A fitted model's guesses for possibly hypothetical materials

- amorphous Si13Te66Se21: ML-r2SCAN+rVV10 (remark: a learned potential made the glass) Young modulus 16.8 GPa
- amorphous Ti58Fe29La13 oxide: ML-r2SCAN with HSE06's shift (remark: a learned potential made the glass; this method failed a lab check) predicted Tauc gap 4.02 eV
- barium rhodium sulfide (Ba6RhS) in R-3, No. 148: ML-r²SCAN ħω_p 1.47 eV
- 1L-WSe2/Ni(111): ML-r2SCAN+rVV10 ideal work of separation (unrelaxed) 1.07 J/m^2
- amorphous Zr46Pt41P13: ML-r²SCAN (remark: a learned potential made the glass) density (d) 11.13 g cm⁻³
- amorphous Ni3Se80Te17: ML-r2SCAN with HSE06's shift (remark: a learned potential made the glass; this method failed a lab check) predicted Tauc gap 1.07 eV
- silver mercury titanium sulfide (Ag2HgTiS4) in I-42m, No. 121, (001) surface, from the bulk band edges: ML-HSE06 IP 5.97 eV
- In0.25Ga0.75As–In0.3125Al0.6875As0.875P0.125 heterointerface, pseudomorphic on GaAs0.875P0.125(001): ML-HSE06 + SOC (remark: this method failed a lab check) valence band offset ΔEv (positive if lower in In0.3125Al0.6875As0.875P0.125) 0.41 eV
- NaTbSiO4 in Pnma, No. 62: ML-r²SCAN static k value 8.3
- NiGe(001) (Pnma)/Ca3BiN(110) (Pm-3m) stack: ML-r2SCAN+rVV10 (remark: this method failed a lab check) work of interfacial separation 1.41 J/m^2
- calcium titanium sulfide (Ca2TiS4) in Fddd, No. 70: ML-r2SCAN+rVV10 predicted energy gap 2.16 eV
- Ta2Zr2O9/GaN interface: ML-r2SCAN with hybrid band edges (remark: a learned potential made the glass; this method failed a lab check) conduction band offset (Ta2Zr2O9 relative to GaN) 1.32 eV